Estimates for ideal, clean interfaces

At the ML-predicted r²SCAN+rVV10 level, a SrH2(011) [Pnma]/CuGaO2(01-12) [R-3m] junction shows a work per unit area to separate the interface into two free surfaces of 1.09 J/m^2. According to ML-predicted r²SCAN+rVV10, a TaO2(110) [P42/mnm]/Ti3AlN(110) [Pm-3m] junction has a work per unit area to separate the interface into two free surfaces of 3.49 J/m^2. At the ML-predicted r²SCAN+rVV10 level, a W(100) [Im-3m]/SrNb4O6(001) [P4/mmm] junction shows a work per unit area to separate the interface into two free surfaces of 2.44 J/m^2. At the ML-predicted r²SCAN+rVV10 level, an YPt3(100) [Pm-3m]/InGaAs2(100) [P-4m2] [zincblende (110)] junction (remark: this method failed a lab check: work of separation) shows a work per unit area to separate the interface into two free surfaces of 2.64 J/m^2. According to ML-predicted r²SCAN+rVV10, a CdS(11-20) [P63mc]/InP(110) [F-43m] junction has a work per unit area to separate the interface into two free surfaces of 0.61 J/m^2. According to ML-predicted r²SCAN+rVV10, a W(110) [Im-3m]/In4Sn3O12(001) [P-1] junction (remark: this method failed a lab check: work of separation) has a work per unit area to separate the interface into two free surfaces of 2.96 J/m^2. According to ML-predicted r²SCAN+rVV10, a CuAu3(111) [Pm-3m]/DyH2(111) [Fm-3m] junction has a work per unit area to separate the interface into two free surfaces of 2.3 J/m^2. According to ML-predicted r²SCAN+rVV10, Cu(111) on a SrMoO3(110) substrate (remark: this method has passed no lab check, and failed one on pairs that react) has a reversible work per unit area to separate the interface into two free surfaces of 1.4 J/m^2. At the ML-predicted r²SCAN+rVV10 level, R-3m KPrS2(10-14) on P42/mnm GeO2(100) shows a work per unit area to separate the interface into two free surfaces of 0.68 J/m^2. According to ML-predicted r²SCAN+rVV10, Pm-3m HfRu(110) on P42/mnm IrO2(110) has a work per unit area to separate the interface into two free surfaces of 4.58 J/m^2. According to ML-predicted r²SCAN+rVV10, a NbN(10-11) [P-6m2]/PtSn(10-11) [P63/mmc] junction has a work per unit area to separate the interface into two free surfaces of 3.14 J/m^2. At the ML-predicted r²SCAN+rVV10 level, Fm-3m DyH2(110) on P63/mmc Hf(10-11) shows a work per unit area to separate the interface into two free surfaces of 2.1 J/m^2. At the ML-predicted r²SCAN+rVV10 level, Cr(110) on an YTaO4(−111) substrate (remark: this method failed a lab check: a work of adhesion's change between two substrates) shows a reversible work per unit area to separate the interface into two free surfaces of 1.69 J/m^2. According to ML-predicted r²SCAN+rVV10, P63/mmc Ru(10-10) on C2/m NbAs2(20-1) has a work per unit area to separate the interface into two free surfaces of 3.89 J/m^2. According to ML-predicted r²SCAN+rVV10, a ZrTe3(001) [P21/m]/MgAg(110) [Pm-3m] junction has a work per unit area to separate the interface into two free surfaces of 0.87 J/m^2. According to ML-predicted r²SCAN+rVV10, a Sn(110) [I41/amd]/YP(100) [Fm-3m] junction has a work per unit area to separate the interface into two free surfaces of 0.83 J/m^2.